ML estimates

Within ML-r2SCAN+rVV10, HfN(100)/PbI2(0001) [4H polytype] (remark: this method failed a lab check) is found to have a work of separation of 0.74 J/m². Within ML-r2SCAN+rVV10, B(11-20)/Cs2SnCl6(100) (remark: this method failed a lab check) is found to have a work of separation of 0.58 J/m². Within ML-r2SCAN+rVV10, Ti(10-11)/HfPdSn(100) (remark: this method failed a lab check) is found to have a work of separation of 3.29 J/m². Within ML-r2SCAN+rVV10, trigonal Si3N4(10-10)/Sr2Nb2O7(010) (remark: this method failed a lab check) is found to have a work of separation of 1.86 J/m². Within ML-r2SCAN+rVV10, CoSi2(110)/tetragonal GeO2(110) (remark: this method failed a lab check) is found to have a work of separation of 1.38 J/m². Within ML-r2SCAN+rVV10, Cu2SnTe3(010)/CaO(100) (remark: this method failed a lab check) is found to have a work of separation of 0.37 J/m². TiC(100)/RbF(100) was studied in ML-r2SCAN+rVV10 (remark: this method failed a lab check), where its work of separation equals 0.40 J/m². Pt5Se4(001)/LiZn(110) was studied in ML-r2SCAN+rVV10 (remark: this method failed a lab check), where its work of separation equals 1.81 J/m².